Estimated by a model fitted to DFT

barium tritelluride (001) with an aluminum phosphide (100) overlayer | estimated r2SCAN+rVV10 | work of separation per unit area 1.7 J/m2
P-4m2 InGaP2(112) [zincblende (110)] on P63/m PrBr3(10-11) | estimated r2SCAN+rVV10 | work of separation per unit area 0.4 J/m2
Cr<sub>5</sub>B<sub>3</sub>(112) with a SmRh(100) overlayer | estimated r2SCAN+rVV10 | work of separation per unit area 4.7 J/m2
Ru<sub>2</sub>B<sub>3</sub>(10-12) with a Pt<sub>3</sub>Ge(101) overlayer | estimated r2SCAN+rVV10 | work of separation per unit area 3.9 J/m2
Fm-3m Yb(111) on P6/mmm ScB2(0001) | estimated r2SCAN+rVV10 | work of separation per unit area 3.9 J/m2
I4/mmm MoSi2(101) on Pm-3n Nb3Au(100) | estimated r2SCAN+rVV10 | work of separation per unit area 4.3 J/m2
R-3m PtCoO2(0001) on Pm-3m ZrIr3(111) | estimated r2SCAN+rVV10 | work of separation per unit area 6.3 J/m2
barium(110) on Ca-ended calcium titanate (010) (orthorhombic perovskite type) | estimated r2SCAN+rVV10 (remark: this method failed a lab check: a work of adhesion's change between two substrates) | interface separation energy 0.5 J/m2